Estimates, from a fitted model

# ML-estimated fundamental band gap [electron volts]; ML-estimated enthalpy of formation from the elements [eV/atom]; ML-estimated mean atomic volume [Å³]
CuGaP2Se6 | 1.74 -0.33 23.0
HfIAs0.5P0.5 | 0.85 -1.1 28.3
SrC3NSeSF5 | 3.97 -1.5 16.49
Mn0.15Cd0.85Al2Se4 | 2.94 -1.0 25.4
CsTl0.7728K0.0672Cl3 | 2.66 -1.6 32.2
Pb0.98Sr0.02S | 0.45 -0.54 26.2
CdNa2(PTe3)2 | 1.55 -0.40 30.8
V2Br4S13 | 1.45 -0.40 24.6
Sc1.95Bi0.05FeSe4 | 1.08 -1.4 23.1
K2Cd(SO3)2 | 5.28 -1.8 15.63
Ba0.77Sr1.23ZnAsP | 1.19 -1.1 27.5
NiAl0.54Ga0.46O2 | 2.13 -2.0 9.88
RbLaBeTe3 | 2.20 -1.2 34.6
Ag2EuSe4Si | 1.96 -0.9 24.7
Ce4Se3O10F6 | 3.39 -2.9 14.60
Sn0.04Ca0.96Se | 3.73 -2.2 26.0